Estimates from a network trained on simulations for materials that may not exist (not first-principles results).

NdNi9Si2 (P-6m2) | ML-r²SCAN | root-mean-square Fermi velocity 2.71 ×10⁵ m/s
Pd2CuMg6 (C2/m, monoclinic) | ML-r²SCAN | root-mean-square Fermi velocity 9.8 ×10⁵ m/s
Mn4SiIr6W5C2 (I-4m2, tetragonal) | ML-r²SCAN | root-mean-square Fermi velocity 2.52 ×10⁵ m/s
Mn6AlC4 (Cmcm, orthorhombic) | ML-r²SCAN | root-mean-square Fermi velocity 2.58 ×10⁵ m/s
ZrMnTe (P2/m, monoclinic) | ML-r²SCAN | root-mean-square Fermi velocity 2.76 ×10⁵ m/s
RhGa2Al (Cmcm, orthorhombic) | ML-r²SCAN | root-mean-square Fermi velocity 6.74 ×10⁵ m/s
MgCo4MoRuAu (Cm, monoclinic) | ML-r²SCAN | root-mean-square Fermi velocity 2.74 ×10⁵ m/s
Ca2La9Nb3Pd46 (P4/mmm, tetragonal) | ML-r²SCAN | root-mean-square Fermi velocity 5.28 ×10⁵ m/s
Ba3Mg4Pd4 (Immm, orthorhombic) | ML-r²SCAN | root-mean-square Fermi velocity 5.15 ×10⁵ m/s
BaMg2InSn (P4/nmm, tetragonal) | ML-r²SCAN | root-mean-square Fermi velocity 7.45 ×10⁵ m/s
TmSc2Au (Pnma) | ML-r²SCAN | root-mean-square Fermi velocity 1.59 ×10⁵ m/s
La4YHf2ScCl8 (P2/m, monoclinic) | ML-r²SCAN | root-mean-square Fermi velocity 2.74 ×10⁵ m/s
TiV3Mn8 (Cm, monoclinic) | ML-r²SCAN | root-mean-square Fermi velocity 1.64 ×10⁵ m/s
Sr7Pb2B2N4 (P4/nmm, tetragonal) | ML-r2SCAN+rVV10 | root-mean-square Fermi velocity 3.77 ×10⁵ m/s
Ca3Ag3Pt (R-3, rhombohedral) | ML-r²SCAN | root-mean-square Fermi velocity 5.75 ×10⁵ m/s
Sc4PdIr2Sn (R-3m, rhombohedral) | ML-r²SCAN | root-mean-square Fermi velocity 4.77 ×10⁵ m/s
La2Al2GeAs (P-6m2, hexagonal) | ML-r²SCAN | root-mean-square Fermi velocity 5.01 ×10⁵ m/s
Ti3IrPt5Rh4 (Cm, monoclinic) | ML-r²SCAN | root-mean-square Fermi velocity 3.33 ×10⁵ m/s
HfTi4Zn (Cmmm) | ML-r²SCAN | root-mean-square Fermi velocity 2.41 ×10⁵ m/s
Pd6PtGe2 (R-3m, rhombohedral) | ML-r²SCAN | root-mean-square Fermi velocity 5.26 ×10⁵ m/s
CePtGe (Imm2, orthorhombic) | ML-r²SCAN | root-mean-square Fermi velocity 1.98 ×10⁵ m/s
Pd6GaAl5 (Immm, orthorhombic) | ML-r²SCAN | root-mean-square Fermi velocity 10.4 ×10⁵ m/s
LaZn2Sb2 (Cmcm) | ML-r²SCAN | root-mean-square Fermi velocity 7.88 ×10⁵ m/s
Y3Pt5Si (Imma, orthorhombic) | ML-r²SCAN | root-mean-square Fermi velocity 4.14 ×10⁵ m/s
La5Cr10Pt9 (Pmna, orthorhombic) | ML-r²SCAN | root-mean-square Fermi velocity 2.03 ×10⁵ m/s
Zr4Cr3B14Rh3 (C2/m, monoclinic) | ML-r²SCAN | root-mean-square Fermi velocity 2.39 ×10⁵ m/s
AgAu4Ge (Amm2, orthorhombic) | ML-r²SCAN | root-mean-square Fermi velocity 9.8 ×10⁵ m/s
Gd3Be2Co3P2N5 (P-4m2, tetragonal) | ML-r²SCAN | root-mean-square Fermi velocity 3.86 ×10⁵ m/s
La3ZnSi2 (P1, triclinic) | ML-r²SCAN | root-mean-square Fermi velocity 2.03 ×10⁵ m/s
BaSr2Ac6N9 (Cmce, orthorhombic) | ML-r2SCAN+rVV10 | root-mean-square Fermi velocity 1.74 ×10⁵ m/s
Sr2GdO3 (P-3m1, trigonal) | ML-r²SCAN | root-mean-square Fermi velocity 4.83 ×10⁵ m/s
Sr2YAl2Ga2 (C2/m, monoclinic) | ML-r²SCAN | root-mean-square Fermi velocity 3.85 ×10⁵ m/s